Neither calculated nor measured, every value below is a machine-learned model's estimate of what the named method would find. Some random noise has been added.

For the LaGe/Si(001) interface with one Mg atom in place of a host Si atom (remark: an idealized interface), the segregation energy per atom (most stable interface position minus a position inside the semiconductor) expected from estimated r2SCAN is about -2.3 eV.
What does estimated r2SCAN give for the segregation energy (dopant energy at the best interface site minus that inside the semiconductor) of the N-on-Si substitution where WB meets Si(001) (remark: an idealized interface)? -2.85 eV.
With exchange and correlation described by estimated r2SCAN, the bulk-to-interface transfer energy (dopant energy at the best interface site minus that in the semiconductor) for the In-on-Ge substitution at the amorphous TiO2/Ge(001) interface (remark: an idealized interface; a learned potential made the glass) is -0.32 eV.
Based on estimated r2SCAN, the solute segregation energy (energy with the dopant at its preferred interface site less that with it in the semiconductor) for the P_Ge substitutional defect at the interface that Ge(001) forms with Ir (remark: an idealized interface) is estimated at about -1.1 eV.
Estimated r2SCAN | an interstitial H atom at the Si(001) face beneath a layer of amorphous Ta0.7Ga0.3O2.2 (remark: an idealized interface; a learned potential made the glass) | solute segregation energy (energy with the dopant at its preferred interface site less that with it in the semiconductor) | -1.84 eV
For reference, the estimated r2SCAN energy of segregation (dopant at the optimal interface site minus dopant in the semiconductor) for an extra Au atom between lattice sites at the junction of YGe and Si(110) (remark: an idealized interface) is -2.8 eV.
Estimated bulk-to-interface transfer energy (dopant energy at the best interface site minus that in the semiconductor) for a substitutional Sn atom at the junction of NiB and Si(110) (remark: an idealized interface) (estimated r2SCAN): about -0.5 eV.
This section concerns N at an interstitial site located at the Si(110)/LaSn3 (relaxed from COD 5910073) boundary (remark: an idealized interface), whose interface segregation energy (lowest-energy interface site minus semiconductor bulk site) in estimated r2SCAN is -3.3 eV.
The value we adopt for the estimated r2SCAN best-site segregation energy (interface minus semiconductor interior) of an interstitial Mn atom placed at the Hf5Ge3-on-SiGe(110) interface (remark: an idealized interface) is -2.27 eV.
